{"formula": "Zr16Te10P6Pt3S2", "sg": "P4/nmm", "xc": "ML-r2SCAN+rVV10", "Young's modulus [GPa]": 97}
{"formula": "Pd2PtIrBa", "sg": "P4/nmm", "xc": "ML-r2SCAN", "Young's modulus [GPa]": 119}